Machine-learning estimates, not calculations

ML-predicted DFT-HSE06 gives the C-F pair (C_N–F_N) in hexagonal boron nitride an association energy (> 0 is attractive) for neutral defects of 2.53 eV.